Estimates from a network trained on simulations for possibly hypothetical materials

When a cubic YPd₃(111) contact on double perovskite Ca₃WO₆(001) is calculated with ML-r2SCAN+rVV10 with HSE06 band edges (remark: this method failed a lab check), the φBn is 0.73 eV. When a D0a TaNi₃(001) contact on tetragonal Ca₄As₂O(101) is calculated with ML-r2SCAN+rVV10 with HSE06 band edges (remark: this method failed a lab check), the φBn is 0.62 eV. When a monoclinic Hf₂Te(001) contact on rock-salt LiH(100), fit 2 is calculated with ML-r2SCAN+rVV10 with HSE06 band edges (remark: this method failed a lab check), the φBn is 1.35 eV. We ran ML-r2SCAN+rVV10 with HSE06 band edges on a TaN(101̄0) (P6̄m2) contact on antifluorite K₂Te(111), fit 3 (remark: this method failed a lab check) and found that its φBn is 2.45 eV. We ran ML-r2SCAN+rVV10 with HSE06 band edges on a fcc Pd(100) contact on rock-salt LiI(100), fit 2 (remark: this method failed a lab check) and found that its φBn is 2.58 eV. We ran ML-r2SCAN+rVV10 with HSE06 band edges on an orthorhombic CuTe(001) contact on rhombohedral KPrS₂(101̄4), fit 2 (remark: this method failed a lab check; 4f levels left out) and found that its φBn is 2.27 eV. When an α-Pa(101) contact on PbHo₂S₄(100) (Pnma) is calculated with ML-r2SCAN+rVV10 with HSE06 band edges (remark: this method failed a lab check; 4f levels left out), the φBn is 0.44 eV. We ran ML-r2SCAN+rVV10 with HSE06 band edges on Pm-3m SmRh(110) on P-1 In4Sn3O12(001) (remark: this method failed a lab check; 4f levels left out) and found that its φBn is -0.65 eV. We ran ML-r2SCAN+rVV10 with HSE06 band edges on an orthorhombic CaAg(001) contact on orthorhombic CaB₂O₄(101) (remark: this method failed a lab check) and found that its φBn is 1.52 eV. When an orthorhombic HfSi(001) contact on cubic CaSe(100) is calculated with ML-r2SCAN+rVV10 with HSE06 band edges (remark: this method failed a lab check), the φBn is 0.92 eV. When a B2 PrMg(100) contact on rhombohedral B(011̄2) is calculated with ML-r2SCAN+rVV10 with HSE06 band edges (remark: this method failed a lab check; 4f levels left out), the φBn is 1.17 eV. We ran ML-r2SCAN+rVV10 with HSE06 band edges on a monoclinic TaTe₂(201̄) contact on cubic CsH(100) (remark: this method failed a lab check) and found that its φBn is 2.85 eV. When Cmcm CrB(010) on P63/mmc Li3As(0001), fit 2 is calculated with ML-r2SCAN+rVV10 with HSE06 band edges (remark: this method failed a lab check), the φBn is -0.12 eV. We ran ML-r2SCAN+rVV10 with HSE06 band edges on a C49 ZrSi₂(010) contact on rhombohedral LaAlO₃(011̄2), fit 3 (remark: this method failed a lab check) and found that its φBn is 2.00 eV. When a cubic NiAl(110) contact on orthorhombic KO(110) is calculated with ML-r2SCAN+rVV10 with HSE06 band edges (remark: this method failed a lab check), the φBn is 2.27 eV. When a monoclinic CuAl(101̄) contact on cubic SrF₂(111) is calculated with ML-r2SCAN+rVV10 with HSE06 band edges (remark: this method failed a lab check), the φBn is 2.18 eV. We ran ML-r2SCAN+rVV10 with HSE06 band edges on a hexagonal ZrNi₃(101̄1) contact on orthorhombic Rb₂PtS₂(011) (remark: this method failed a lab check) and found that its φBn is 0.48 eV. When F-43m NiMnSb(100) on F-43m CdTe(110) is calculated with ML-r2SCAN+rVV10 with HSE06 band edges (remark: this method failed a lab check), the φBn is 0.25 eV. When an AlB2-type YbSi₂(112̄1) contact on rock-salt TbN(100) is calculated with ML-r2SCAN+rVV10 with HSE06 band edges (remark: this method failed a lab check; 4f levels left out), the φBn is -0.29 eV. We ran ML-r2SCAN+rVV10 with HSE06 band edges on an orthorhombic Ta₅B₆(010) contact on monoclinic Y₂SiO₅(111̄), fit 2 (remark: this method failed a lab check) and found that its φBn is 2.32 eV. When an orthorhombic Cu₃Sn(001) contact on rhombohedral CdCl₂(0001) is calculated with ML-r2SCAN+rVV10 with HSE06 band edges (remark: this method failed a lab check), the φBn is 0.58 eV. We ran ML-r2SCAN+rVV10 with HSE06 band edges on a L12 CuAu₃(110) contact on monoclinic Zn₂V₂O₇(110) (remark: this method failed a lab check) and found that its φBn is 0.35 eV. When I4/m Ti5Te4(110) on R-3m Al4C3(0001) is calculated with ML-r2SCAN+rVV10 with HSE06 band edges (remark: this method failed a lab check), the φBn is 0.78 eV. When a hexagonal PdTe(101̄0) contact on orthorhombic PtO₂(010) is calculated with ML-r2SCAN+rVV10 with HSE06 band edges (remark: this method failed a lab check), the φBn is 0.88 eV.